| compound | space group | system | method | remark | result |
|---|---|---|---|---|---|
| Mn$_4$AlGeC$_2$ | P$\bar{6}$m2 | Al–Ge antisite pair, charge: 0 | ML-r2SCAN | - | energy to exchange two nearby atoms -0.1 eV |
| V$_6$O$_5$F$_{19}$ | Cm | - | ML-HSE06 | - | electronic permittivity 2.8 |
| Y2ZrCoIr4Rh | Imma | - | ML-r2SCAN | - | estimated band gap 0.0 eV |
| LaAlP$_2$O$_8$ | I4/mmm | - | ML-r2SCAN | without LO-TO splitting | top optical phonon 1149 cm-1 |
| aluminum (110)/single-layer MoSSe (S side down) | - | - | ML-r2SCAN+rVV10 with HSE06 band edges | this method failed a lab check | electron barrier 0.3 eV |
| Ba$_6$LaSiSn$_2$P$_{13}$Au$_3$ | P1 | - | ML-r2SCAN | - | estimated band gap 0.0 eV |
| ScCdSe$_2$I | C2/m | - | ML-r2SCAN+rVV10 | - | hole mass 0.6 m_e |
| amorphous Sc$_{0.47}$Ti$_{0.35}$Al$_{0.18}$O$_x$ | - | - | ML-r2SCAN+rVV10 | a learned potential made the glass | formation energy -3.5 eV/atom |
| monolayer antimonene on Co(0001) | - | - | ML-r2SCAN+rVV10 | - | unrelaxed work of separation 1.5 J/m² |
| Mg2Ag3Ga | P21/m | - | ML-r2SCAN | - | bulk modulus 77 GPa |
| Sr4CoO6 | R-3c | - | ML-r2SCAN+U+rVV10 | - | shear modulus 61 GPa |
| EuBaRh$_4$ | Imm2 | - | ML-PBEsol | - | energy of formation -0.3 eV/atom |
| Ra$_2$ZrPt$_3$Se$_2$S$_6$ | P$\bar{3}$m1 | - | ML-r2SCAN | - | energy of formation -1.3 eV/atom |
| orthorhombic CsS (101)/silica (001) [P4$_3$2$_1$2] junction | - | - | ML-r2SCAN+rVV10 with HSE06 band edges | - | valence offset (film less substrate) 4.4 eV |
| hexagonal zirconium diboride (11$\bar{2}$0)/tetragonal barium titanate (100) stack | - | - | ML-r2SCAN+rVV10 | this method failed a lab check | work of separation 2.3 J/m² |
| Ba$_2$AgIn$_4$Al$_3$ | P$\bar{4}$m2 | - | ML-r2SCAN | - | plasma frequency 3.8 eV |